Estimated by a model fitted to DFT

compound, method, remark, result
α-Co2Si(001) deposited on orthorhombic K2PtS2(001), ML-r²SCAN+rVV10, this method failed a lab check: work of separation, work of separation (WoS) 0.54 J/m²
Ca(001) on Ti-ended Ti2AlN(0001) (211 MAX structure), ML-r²SCAN+rVV10, "this method has passed no lab check, and failed one on pairs that react", interfacial cleavage energy 2.25 J/m²
hexagonal Ta2AlC(0001) deposited on hexagonal Nb2AlC(0001), ML-r²SCAN+rVV10, -, work of separation (WoS) 6.43 J/m²
Mn5Si3-structured Ti5Si3(10−10)–Re(0001) interface, ML-r²SCAN+rVV10, "this method has passed no lab check, and failed one on pairs that react", interfacial cleavage energy 5.03 J/m²
cubic Si(111) deposited on orthorhombic SrGa2Te4(010), ML-r²SCAN+rVV10, -, work of separation (WoS) 0.84 J/m²
P63/mmc Ta4AlC3(0001) on P4/mcc NbTe4(111), ML-r²SCAN+rVV10, -, work of separation (WoS) 2.76 J/m²
NiAl(110) on ZrSi(210) (FeB structure), ML-r²SCAN+rVV10, "this method has passed no lab check, and failed one on pairs that react", interfacial cleavage energy 2.8 J/m²
rhombohedral GeTe(11-20) deposited on orthorhombic KAuO2(010), ML-r²SCAN+rVV10, -, work of separation (WoS) 0.27 J/m²
P4/mmm MnAl(201) on Pm-3m VRh3(110), ML-r²SCAN+rVV10, -, work of separation (WoS) 4.82 J/m²
Fm-3m Fe3Al(110) on Cc BiScO3(010), ML-r²SCAN+rVV10, this method failed a lab check: work of separation, work of separation (WoS) 2.41 J/m²
B1 KF(100) deposited on rhombohedral Ba2NF(10-14), ML-r²SCAN+rVV10, -, work of separation (WoS) 0.38 J/m²
cubic LaCd(100) deposited on cubic Ca(100), ML-r²SCAN+rVV10, -, work of separation (WoS) 1.73 J/m²